Estimates, from a fitted model

Columns: ML-estimated lattice constant c [Angstrom]; ML-estimated H_V [GPa]
hexagonal CuLa$_{4}$OS$_{6}$ (P6$_{3}$mc, hexagonal) is 7.8 3.84
tetragonal La$_{1.99}$Pr$_{0.01}$CoGa$_{8}$ (P4/mmm, tetragonal) is 11.7 2.90
tetragonal AgF$_{6}$GaK$_{2}$ (I4/mmm, tetragonal) is 11.0 1.98
P4/mmm BaRhAl4Ge2 is 7.9 5.1
tetragonal Ni$_{2}$ScSi$_{2}$ (I4/mmm, tetragonal) is 9.7 6.9
trigonal Ba$_{2}$P$_{4}$Sr$_{3}$Zn$_{2}$ (P$\bar{3}$m1, trigonal) is 11.9 3.14
I41/a H2C2BrF3 is 8.7 0.98
hexagonal CoMoZr (P6$_{3}$/mmc, hexagonal) is 8.1 8.2
tetragonal Co$_{2}$IrNi$_{2}$Yb (I4/mmm, tetragonal) is 5.8 3.73
rhombohedral Ca$_{0.43}$Mg$_{0.987}$Fe$_{0.01}$Mn$_{0.002}$C$_{2.571}$O$_{6}$ (R$\bar{3}$, rhombohedral) is 15.8 4.19
tetragonal LaAl$_{2.1}$Sn$_{0.9}$Au (I4mm, tetragonal) is 12.8 3.42
tetragonal CdMgTe$_{4}$Zn$_{2}$ (I$\bar{4}$2m, tetragonal) is 11.7 1.33
tetragonal BaCu$_{1.83}$In$_{0.17}$P$_{2}$ (I4/mmm, tetragonal) is 14.9 3.90
P-421c Ba4O2N4F5 is 9.3 1.77
hexagonal AlInRh (P$\bar{6}$2m, hexagonal) is 4.66 6.2
hexagonal HoMgP (P$\bar{6}$2m, hexagonal) is 4.51 5.2
hexagonal CeFO$_{3}$Si (P$\bar{6}$2c, hexagonal) is 6.9 8.9
tetragonal Nb$_{2}$O$_{8}$TbY (I4$_{1}$/amd, tetragonal) is 8.5 5.9
tetragonal Li$_{2}$O$_{15}$P$_{2}$Te$_{3}$ (I4$_{1}$/amd, tetragonal) is 11.2 5.1
tetragonal I$_{10}$K$_{4}$OW$_{2}$ (I4/mmm, tetragonal) is 12.8 0.96
hexagonal Pd$_{1.87}$Ni$_{0.13}$Ge (P$\bar{6}$2m, hexagonal) is 3.93 3.30
R-3m Co3Sn0.7In1.3S2 is 14.5 5.7
I4/mcm Zr0.5Mn2.5GeN0.75 is 7.7 8.8
P3m1 Eu8B4I9N7 is 11.3 2.77